# Machine-learning estimates for real and hypothetical materials (not first-principles results)

CaSO4 (P6222) by ML-HSE06 -> predicted band-gap energy 7.64 eV
SrF2 (Fm-3m), F vacancy by ML-r2SCAN (remark: further charges may be stable) -> donor level (+1/0) above Ev 7.33 eV
RbSn₂Br₅ (I4/mcm), (102) surface plane by ML-r²SCAN+rVV10 -> ionization potential (IP) 6.22 eV
amorphous Ge34Sb2Se64 by ML-r²SCAN with HSE06's shift (remark: a learned potential made the glass; this method failed a lab check) -> predicted optical band gap (Tauc) 1.44 eV
Fe₁₂Ti₅O (C2/m) by ML-r2SCAN -> E_f -0.37 eV/atom
In in Mo at 400 K by ML-r2SCAN -> ΔG_seg (bulk → GB) -0.95 eV
BaCa₂AlO₄F (I4/mcm), F vacancy by ML-r²SCAN with HSE06 band edges (remark: further charges may be stable) -> acceptor level (0/-1) above Ev 4.92 eV
Pb₂TaO₃N (Cmcm) by ML-r2SCAN -> compression modulus 78 GPa